Learned estimates of DFT results for known or invented materials (not simulated directly).

Within ML-r²SCAN with HSE06 band edges, platinum on the yttrium site in YAlS$_3$ (Pnma, No. 62) (remark: further charges may be stable) is found to have an acceptor ionization energy (0/−) of 1.1 eV.
Within ML-DFT-r2SCAN, AuCd2AlRb4 (I-42m) is found to have an isotropic average of the lattice thermal conductivity tensor at room temperature without isotopic disorder (phonon Boltzmann equation, r2SCAN meta-GGA) of 0.4 W/m-K.
Sc$_2$CdSiO$_6$ (Pnma, No. 62) was studied in ML-DFT-HSE06, where its predicted bandgap equals 5.0 eV.
CdZnTe$_2$ (100) [P$\bar{4}$m2] [zincblende (110)] deposited on TiO$_2$ (110) [P4$_2$/mnm] was studied in ML-r²SCAN+rVV10 with HSE06 band edges, where its valence band offset of the film with respect to the substrate equals 2.7 eV.
Hg$_3$BeS$_4$ (P2/c, No. 13) was studied in ML-r²SCAN+rVV10 (remark: without LO-TO splitting), where its highest-frequency Γ mode without LO–TO splitting equals 528 cm^-1.
Within ML-DFT-r2SCAN, Ru solute in Co at 650 K is found to have a Gibbs free energy of grain boundary segregation of -0.2 eV.
Within ML-DFT-r2SCAN, Sr$_2$PtGe$_3$ (Pmm2, No. 25) is found to have a shear modulus G of 35 GPa.
Within ML-DFT-HSE06, a vacant strontium site in LiSrLuS$_3$ (C2/m, No. 12) (remark: further charges may be stable) is found to have an acceptor ionization energy (0/−) of 0.5 eV.